Estimates, from a fitted model

Columns: ML-estimated highest zone-center phonon frequency [cm^-1]; ML-estimated incompressibility [gigapascals]; ML-estimated rigidity [GPa]; ML-estimated formation enthalpy [eV per atom]; ML-estimated Debye temperature [K]
HoTmSi is 264, 72, 49, -0.75, 280
Cu(BrO3)2 is 928, 23.2, 15, -0.17, 240
Co2GaSb0.75Bi0.25O6 is 720, 176, 72, -1.7, 490
HgSnS3 is 335, 40.6, 18, -0.42, 190
Zr2AsPt3Se26 is 293, 24.8, 13, -0.39, 180
Zn4GeSe5 is 243, 47.7, 24, -0.71, 260
FeInF6 is 623, 19.0, 28, -2.7, 330
GdFe3(MnO3)4 (space group R32) is 682, 189, 78, -2.1, 540
GdBiAg is 153, 61, 31, -0.62, 180
VCdPO5 is 1122, 116, 48, -2.3, 450
BeSiSe3 is 621, 37.3, 21, -0.73, 260
LiSi0.1Sn1.9As2 is 351, 46.3, 24, -0.30, 230
dysprosium(III) selenide (Dy2Se3) is 210, 71, 33, -2.1, 230
NiAgN2 is 827, 135, 42, 0.34, 320
Ba6Co6Ni3Te5O30 is 755, 94, 44, -1.9, 350
MgZrRu is 311, 106, 49, -0.38, 310
Mn6Fe3Sb4 is 249, 63, 38, -0.12, 270
GaS2 (space group Pa-3, #205) is 441, 45.3, 27, -0.71, 300
Nb2C3 (space group Pnma, #62) is 775, 291, 190, -0.46, 800
Rb2IrBr6 is 229, 14.5, 6.1, -1.2, 120
DyCo0.148Ni0.592Bi1.76 is 188, 77, 30, -0.59, 180
RbCrCu2Br2N3 is 1039, 27.1, 14, -0.40, 210
H14Mg2O9 is 4127, 35.6, 22, -1.4, 510
Cu0.97Ag0.03Se is 235, 55, 18, -0.19, 220
LiDyS2 is 315, 51, 32, -2.1, 310
Mo2TeO6 is 895, 49.7, 26, -1.7, 290
CoTe2MoO9 is 944, 61, 39, -1.4, 340
DyAl3B4S12 is 922, 52, 24, -1.0, 350
Ag0.92Au0.08O2 is 728, 68, 28, 0.06, 280
CsAg(CSb)2 is 1271, 17.6, 10, 0.36, 140
SeAgC2 is 1742, 24.0, 10, 0.43, 180
CaIr0.46Rh0.54O3 is 672, 174, 66, -2.0, 420